Estimates, from a fitted model

# ML-estimated band gap [eV]
Ho0.73VBi0.27O4, 2.91
GaSe0.38Te0.62, 1.60
Ba1.812H2.618Br0.8Cl0.2 (P-3m1, No. 164), 3.07
Bi0.72Br9Cs3Sb1.28 (P-3m1, No. 164), 2.42
Ni0.85Co0.15H2O2, 3.24
Bi0.7Sb0.3SBr, 1.90
PdOSe, 1.08
Si3Sb4SO15, 4.41
SiC0.85Ti0.15, 1.49
La6Na4Ni2Ge3O19, 3.56
Ti7Al2O14.85S0.15, 0.64
Al0.45In0.55N, 2.63
NaEr2Ag3Se5, 1.77
LaLuTe3, 0.70
Rb2PdBr6O18, 2.38
Zr0.71Y0.29O1.9009, 5.03
Ba0.96Pb0.04CuSF, 3.05
Li2MgZr3S8, 2.19
WO1.4S0.6, 1.75
ScTiAgS4, 0.89
As2SeO6 (P-1, No. 2), 3.92
MgTi2(VO5)2, 2.56
K2SiTeO6, 4.30
Na6AsSe5Br, 2.06
PtGeS4, 1.55
Li3Sb0.8Ag0.2Se4, 1.60
Rb2Pt0.95Zr0.05F6, 3.21
HoRe2C9O9, 3.69
ScNa(PTe3)2, 0.97
Ag0.3Na2.7BiO4 (P2/c, No. 13), 2.03
Cu0.892Ga5.253Tl0.25Se7.605, 1.87
CsBiTe2 (Fm-3m, No. 225), 0.48